Machine-learning estimates, not calculations

crystal  case  method  remark  result
4H-SiC  nearest-neighbour pair of a vacant C site and substitutional Cl on the Si site  ML-estimated HSE06  -  complex binding energy for total charge -2 3.62 eV
HfO2  diffusing Ru interstitials, q = +4, monoclinic  surrogate r2SCAN  -  migration barrier 3.19 eV
ZB GaAs  Ga replacing an As atom next to Y at a Ga site  ML-HSE06  shallow levels aren't counted  location of ε(-1/-2) above the valence band edge 0.9 eV
bixbyite In2O3  Ag substituting for In and a vacancy left by a missing In atom on neighbouring sites  ML-estimated HSE06  -  binding energy (positive if they attract) (Ag_In(0) + v_In(+2) → Ag_In–v_In(+2)) 1.31 eV